Approximate values from a learned model for known or invented materials (not first-principles results).

ML-r2SCAN predicts that a (001)-oriented Hf3ZrMo2 surface (P4/mmm) has a ΔE_O* (r2SCAN) of -3.24 eV. ML-r2SCAN+rVV10 gives amorphous Zr44Y42Hf8Si6 oxide (remark: a learned potential made the glass) an E of 127 GPa. ML-r2SCAN gives BaCaRhPt (P422) an intraband plasma frequency of 3.04 eV. ML-r2SCAN gives K2MnGa4Si4S8 (C2/m) a conduction-band effective mass of 0.81 mₑ. ML-HSE06 predicts that a (11-1)-oriented C2H8F2FeN4 surface (C2/c) (from the bulk band edges) has an IP of 5.75 eV. ML-r2SCAN gives ZnTe2 (I4_122) (at T = 300 K) an isotopically pure κ_ph of 1.12 W/(m·K). ML-HSEsol predicts that MgRh(SO4)2 (C2/m) has a predicted band gap E_g of 2.98 eV. ML-r2SCAN+rVV10 gives amorphous Ag40Te60 (remark: a learned potential made the glass) an energy of formation of 0.02 eV per atom. ML-r2SCAN with HSE06 band edges gives diamond (001) covered by V2Ga5 (remark: this method failed a lab check) a Φ_Bn of 4.16 eV. ML-r2SCAN with HSE06's shift gives amorphous Ti79Nb18W3 oxide (remark: a learned potential made the glass; this method failed a lab check) a predicted Tauc bandgap E_g of 4.00 eV. ML-r2SCAN gives Be4SiC3 (P-4m2) a predicted band gap E_g of 1.07 eV. ML-r2SCAN gives Ba3Ti on amorphous Al2O3 with 2 O/nm² between them (remark: a learned potential made the glass) a W_sep (unrelaxed) of 2.62 J/m^2. ML-r2SCAN predicts that C9H18N2O3S (P-1) has an optical dielectric constant calculated with r2SCAN of 2.48. ML-r2SCAN+D4 predicts that Ni3PdPt2 (P6_3) has a bulk modulus B of 219 GPa. ML-r2SCAN with HSE06 band edges predicts that TiRh3 on InAlAs2(001) (remark: this method failed a lab check) has a Φ_Bn of 0.62 eV. ML-r2SCAN predicts that amorphous Fe43Si36Zr21 (remark: a learned potential made the glass; the modulus is about 15% above a fully relaxed glass's) has an E of 149 GPa. ML-r2SCAN+rVV10 gives amorphous Si0.48B0.36La0.16OxNy (N/(N+O) = 0.42) (remark: a learned potential made the glass) an energy of formation of -2.15 eV per atom. ML-r2SCAN+rVV10 gives Y6Bi5Te7 (Pccm) a shear modulus of elasticity of 33.6 GPa. ML-r2SCAN predicts that a (0001)-oriented HfCo3B2 surface (P6/mmm) has a surface energy σ of 3.20 J/m^2. ML-r2SCAN predicts that a-SiO2/(Gd,Mo)O_x/a-HfO2 (Gd:Mo = 75:25 in the interlayer) (remark: a learned potential made the glass; this method failed a lab check; the HfO2 is largely crystalline) has a threshold voltage shift ΔV_th of -0.335 V. ML-r2SCAN+rVV10 with HSE06 band edges predicts that the Ta (110)–Ca-ended orthorhombic perovskite-structured CaZrO3 (010) interface has a Φ_Bn of 0.90 eV. ML-r2SCAN+rVV10 gives SnS (Pnma) a static ε_r of 28.3. an ML model of a dielectric-dependent hybrid+SOC gives the NaSbO3/LaGa0.75In0.25O3 heterojunction grown on PbSnO3(001) (remark: this method failed a lab check) a conduction band offset ΔE_c (positive if lower in NaSbO3) of 2.98 eV. ML-r2SCAN gives CoGe3 (P-4b2) an intraband plasma frequency of 3.36 eV.